Calculated results with some random noise added

Formula, Space group, System, Theory, Remark, Result
zinc oxide (ZnO), -, substitutional Ag on the Zn site neighboring the O vacancy, approximate HSE, -, transition level above valence band (+1/-1) 1.25 eV
α-Al2O3, R-3c, substitutional Cl on the O site neighboring substitutional N on the O site, approximate HSE, -, transition level above valence band (+1/0) 3 eV
monoclinic ZrO2, P21/c, C on O's site next to Sc on Zr's site, approximate HSE, -, transition level above valence band (+1/-3) 3.17 eV
ordered Hf0.5Zr0.5O2, Pc, "substitutional Al on the Zr site neighboring substitutional Y on the Zr site, modeled as an ordered alloy", approximate HSE, the host may rearrange around Al_Zr–Y_Zr(+1), transition level above valence band (+1/0) 0.82 eV
cubic In2O3, -, substitutional Al on the In site neighboring substitutional N on the O site, approximate HSE, the host may rearrange around Al_In–N_O(+5); Al_In–N_O(+5) may not be converged; the host may rearrange around Al_In–N_O(+4), transition level above valence band (+5/+4) 0.93 eV
monoclinic HfO2, P21/c, substitutional Ba on the Hf site neighboring substitutional W on the Hf site, approximate HSE, some electrons of Ba_Hf–W_Hf(-3) may be the host's own, transition level above valence band (-2/-3) 5.78 eV
Si2N2O, Cmc21, O antisite on the N site neighboring an O antisite on the N site, approximate HSE, the host may rearrange around O_N–O_N(-1), transition level above valence band (-1/-2) 5.9 eV
Si, -, substitutional Bi neighboring substitutional S, approximate HSE, -, transition level above valence band (+1/0) 1.09 eV
aluminum nitride (AlN), -, substitutional C on the N site neighboring substitutional C on the N site, approximate HSE, -, transition level above valence band (+2/0) 0.97 eV
gallium nitride (GaN), -, substitutional B on the Ga site neighboring substitutional Fe on the Ga site, approximate HSE, -, transition level above valence band (+1/0) 0.04 eV
4H-SiC, -, substitutional Sc on the Si site neighboring F at an interstitial site, approximate HSE, -, transition level above valence band (+1/0) 0.52 eV
C-type Sc2O3, -, substitutional N on the O site neighboring the O vacancy, approximate HSE, N_O–v_O(+6) may not be converged, transition level above valence band (+6/+4) 0.9 eV
zinc-blende GaP, F-43m, Cd on Ga's site next to a vacancy of Ga, approximate HSE, Cd_Ga–v_Ga can rearrange into a lower defect, transition level above valence band (-3/-4) 1.54 eV
h-BN, P63/mmc, substitutional Mg on the B site neighboring substitutional Si on the B site, approximate HSE, the host may rearrange around Mg_B–Si_B(-1), transition level above valence band (0/-1) 4.59 eV
diamond (C), -, substitutional P neighboring interstitial C, approximate HSE, P_C–C_i(+1) is lower with its parts further apart, transition level above valence band (+2/+1) 0.12 eV
beta-Ga2O3, -, H at an interstitial site, approximate HSE, at or just beyond a band edge in HSE06, transition level above valence band (+1/-1) 3.95 eV